{"formula": "non-crystalline Nb45Sr35Se20 (at.%)", "xc": "ML-DFT (r2SCAN)", "remark": "a learned potential made the glass", "εs": 16.0}